# Machine-learning estimates

ML-r2SCAN+rVV10 with HSE06 band edges predicts that Mo (110) on a NaTaO$_3$ (120) (orthorhombic perovskite type) substrate has an electron injection barrier of 0.08 eV.
ML-r2SCAN with HSE06 band edges gives FeB4 on AlN(000-1) (remark: this method failed a lab check) an electron injection barrier of 1.56 eV.
ML-DFT (r2SCAN) gives amorphous Ga$_2$O$_3$/Al$_2$O$_3$/GeO$_2$-doped ZnO (11.2 mol% Ga$_2$O$_3$, 7.1 mol% Al$_2$O$_3$ and 3.6 mol% GeO$_2$) (remark: a learned potential made the glass) a zero-frequency dielectric constant of 11.5.
ML-r2SCAN+rVV10 with HSE06 band edges predicts that the cubic SnF$_3$ (111)/cubic PbSe (100) interface, coincidence cell 3 has a band offset VBM(SnF$_3$) − VBM(PbSe) of -2.74 eV.
ML-r2SCAN+rVV10 with HSE06 band edges gives BiOBr monolayer on a PdTe$_2$ electrode (remark: this method failed a lab check) an electron injection barrier of -0.07 eV.
ML-DFT (r2SCAN) predicts that Mg$_2$Zr$_{12}$Fe$_3$Sb$_6$P in P-1 has a bulk modulus B of 103 GPa.
ML-r2SCAN+rVV10 predicts that Ba$_2$La$_6$GeSe$_7$S$_5$ in Cmc2$_1$ has an E$_{form}$ of -2.23 eV atom⁻¹.
ML-r2SCAN+rVV10 gives Ge$_3$Sb$_4$Te$_3$ in R3m an estimated band gap E$_g$ of 0.00 eV.